ML-r²SCAN+U gives the (100) surface of magnesium ultraphosphate (P2_1/c) (from the bulk band edges) an ionization energy of 9.26 eV. ML-r²SCAN+rVV10 predicts that BaSrGaGeAs (P-6m2) has an estimated energy band gap of 0.00 eV. ML-r²SCAN+rVV10 gives Bi6MnSe10 (R-3m) a hole mass of 0.80 m0. ML-r2SCAN predicts that PdSi deposited on ZnO(0001) has a specific interfacial energy of -0.50 J/m2. ML-r2SCAN predicts that the (102) surface of Sc3Os2Tl (P4/mmm) has an electron work function of 3.83 eV. ML-r²SCAN+rVV10 predicts that the (130) surface of CsTmHgTe3 (Cmcm) (from the bulk band edges) (remark: 4f levels left out) has an ionization energy of 4.46 eV. ML-r2SCAN gives Zr2Mn4Ga3C3 (C2/c) an incompressibility of 133 GPa. ML-r2SCAN gives TiCo2Pd (P4/mmm) an enthalpy of formation of -0.28 eV per atom. ML-r2SCAN gives Lu24Nb2O41 (P222) a high-frequency dielectric constant of 4.04. ML-r²SCAN+rVV10 predicts that the Mn5Si3-structured Ti5Si3(10−10)/Co(0001) interface (remark: this method failed a lab check) has a work of separation (WoS) of 4.23 J/m2. ML-r²SCAN+rVV10 gives Ir(111) on YB-ended YB2(11−21) (aluminium diboride structure) (remark: this method failed a lab check) a work of separation (WoS) of 4.14 J/m2. ML-r2SCAN gives the (02-21) surface of MnNiAs2 (P-3m1) a surface energy of 0.93 J/m2. ML-r²SCAN+rVV10 with HSE06 band edges gives Fd-3m Gd2Ti2O7(110) on F-43m BN(110) (remark: 4f levels left out) a valence band step from BN to Gd2Ti2O7 of -1.58 eV. ML-r2SCAN gives ZnAs4 (Cccm) an enthalpy of formation of 0.03 eV per atom. an ML model of the study of adsorption in HSE06 (starting from r²SCAN+rVV10's structures) predicts that the (100) surface of ordered KGa0.5Al0.5S2 (I-4) has a HSE06 adsorption energy of CO of -0.24 eV. ML-r2SCAN predicts that the (001) surface of Ca8Hf7ZrVAs7 (I-4) has an electron work function of 2.50 eV.